Wherever a method is named below, the value is a machine-learned estimate of what it would give, not a calculation or measurement. Some random noise has been added.

The ML-predicted HSE06 pair binding energy (neutral charge states, negative if unbound) for a pair of adjacent defects in cuprite Cu2O comprising the Zr_i defect and interstitial Cl is 2.7 eV.
Our ML-predicted HSE06 estimate of the pairwise binding energy for the Zr_i defect in the first coordination shell of Re at a site normally held by Ge in SiGe (F-43m) (remark: all defects neutral) is 2.2 eV.
The ML-predicted HSE06 data give the pair binding energy (energy of the isolated neutral defects minus that of the neutral pair) for the nearest-neighbour configuration of N at a site normally held by As and a vacancy on the As sublattice in zinc-blende GaAs as 0.9 eV.
For a system consisting of substitutional Se on the Ge site at the buried interface of ErSi-covered Ge(110) (remark: an idealized interface), the ML-predicted r2SCAN interfacial segregation energy is about -3.47 eV.
Going by ML-predicted HSE06, the defect-pair binding energy for bulk 2H-MoS2 with an extra Na atom between lattice sites sitting right next to substitutional Ti on the Mo site (remark: all defects neutral) should be 1.2 eV.
If you need the work of separation for Ir(001) on bixbyite-type Y2O3(110) with F at a dose of 5.1e14 cm^-2 trapped beneath the film (remark: not checked against measurements), ML-predicted r2SCAN gives about 1.7 J/m².
Turning to the first-neighbour pair formed by one As atom in place of a host O atom and Bi occupying one O site in bixbyite In2O3 (remark: all defects neutral), the ML-predicted HSE06 binding energy amounts to about 0.5 eV.
With exchange and correlation described by ML-predicted HSE06, the pair binding energy for N on the Ge sublattice and Ni on a host lattice site on neighbouring sites in germanium (remark: all defects neutral) is 1.4 eV.
Evaluating the pair dissociation energy (energy needed to split the neutral pair into isolated neutral defects) for the nearest-neighbour pair of the P-on-Zn substitution and Bi substituting for Zn in InGaZnO4 with ML-predicted HSE06 gives 0.8 eV.
